{"formula": "SnPtTe4 homobilayer", "xc": "ML-r2SCAN+rVV10", "remark": "this method failed a lab check", "ideal work of separation [J m⁻²]": 0.40}
{"formula": "BaBr2Si2O8", "sg": "C2/c", "case": "K on Ba's site", "xc": "ML-r2SCAN with HSE06 band edges", "remark": "further charges may be stable", "acceptor level (0/−) above Ev [eV]": 1.4}
{"formula": "amorphous La0.55Si0.29Ti0.16O1.72", "xc": "ML-r²SCAN", "remark": "a learned potential made the glass", "energy of formation [eV atom⁻¹]": -3.4}
{"formula": "F6PRb", "sg": "Fm-3m", "xc": "ML-r²SCAN", "elastic shear modulus [GPa]": 5}
{"formula": "F-terminated diamond(110) with a CuS2 overlayer", "xc": "ML-r²SCAN", "areal energy density of the interface [J m⁻²]": -4.0}
{"formula": "amorphous P0.55Zn0.32Al0.13O1.89", "xc": "ML-r2SCAN+rVV10", "remark": "a learned potential made the glass", "formation energy E_f [eV atom⁻¹]": -2.4}
{"formula": "MoO6P2(001) slab", "sg": "C2/m", "case": "from the bulk band edges", "xc": "ML-r2SCAN+rVV10", "ionization potential (IP) [eV]": 5.9}
{"formula": "CrOS(100) slab", "sg": "C2/m", "xc": "ML-r2SCAN+rVV10", "E_vac − EF [eV]": 6.1}
{"formula": "Bi2MnO12Pt4", "sg": "P-6m2", "case": "V_O[0], O-rich conditions", "xc": "ML-r²SCAN", "formation energy E_f [eV]": 1.9}
{"formula": "Ga2AsSb(001) with a ScGa overlayer", "xc": "ML-r²SCAN", "areal energy density of the interface [J m⁻²]": -0.1}
{"formula": "CuO48P16Sn3Zn4", "sg": "P1", "xc": "ML-r2SCANh", "estimated bandgap energy [eV]": 2.2}
{"formula": "Ag12BeCa5Te12", "sg": "P-31m", "xc": "ML-HSEsol", "estimated bandgap energy [eV]": 1.4}